Output of a DFT surrogate for possibly hypothetical materials (not calculations):

| formula | space group | theory | result |
|---|---|---|---|
| Al3Pd2Ag2 | Cmmm | ML-r²SCAN | cohesive energy with SOC 3.95 eV per atom |
| Y3AlZn3Ge2 | P-62m | ML-r²SCAN | average speed of sound 3.37 km s⁻¹ |